# ML estimates for possibly hypothetical materials (not simulated directly)

When the Nd3VO5(OH)3(2-21) surface [P-1] (from the bulk band edges) is calculated with ML-r2SCAN+U (remark: 4f levels left out), the ionization energy is 4.09 eV.
We ran ML-r2SCAN+rVV10 on the ordered Mg0.5Zn0.5Te(110) surface [Pmc21] (from the bulk band edges) and found that its ionization energy is 5.76 eV.
When the Rb2IF7(001) surface [C2/c] (from the bulk band edges) is calculated with ML-hybrid DFT (HSE06), the ionization energy is 8.00 eV.
We ran ML-r2SCAN+rVV10 on the (20-1) surface of Ge3SeS2 [P21/m] (from the bulk band edges) and found that its ionization energy is 4.79 eV.
When the PdW2O6(10-11) surface [P-31m] (from the bulk band edges) is calculated with ML-hybrid DFT (HSE06), the ionization energy is 6.92 eV.
When the Ra2UO2(PO4)2(001) surface [P-1] (from the bulk band edges) is calculated with ML-DFT (r2SCAN), the ionization energy is 6.77 eV.
When the magnesium peroxide(100) surface [C2/c] (from the bulk band edges) is calculated with ML-DFT (r2SCAN), the ionization energy is 6.15 eV.
We ran ML-DFT (r2SCAN) on the Y2BC2H(001) surface [Pnma] (from the bulk band edges) and found that its ionization energy is 3.94 eV.
When the Ca2BeSe3(010) surface [Cc] (from the bulk band edges) is calculated with ML-r2SCAN+rVV10, the ionization energy is 5.04 eV.
We ran ML-hybrid DFT (HSE06) on the (100) surface of NbBr4 [C2/m] (from the bulk band edges) and found that its ionization energy is 6.82 eV.
We ran ML-hybrid DFT (HSE06) on the (010) surface of AsSe2 [C2/m] (from the bulk band edges) and found that its ionization energy is 5.37 eV.
We ran ML-hybrid DFT (HSE06) on the CsSiAsTe(20-23) surface [P63mc] (from the bulk band edges) and found that its ionization energy is 4.08 eV.
We ran ML-hybrid DFT (HSE06) on the magnesium selenide(110) surface [F-43m] (from the bulk band edges) and found that its ionization energy is 6.89 eV.
When the Ca2ZnO3(010) surface [P2/c] (from the bulk band edges) is calculated with ML-hybrid DFT (HSE06), the ionization energy is 5.23 eV.
When the (010) surface of Ca2NbWO6 [P21/c] (from the bulk band edges) is calculated with ML-r2SCAN+U, the ionization energy is 3.94 eV.
When the NaCuSnTeSe(100) surface [Pnma] (from the bulk band edges) is calculated with ML-DFT (r2SCAN), the ionization energy is 3.82 eV.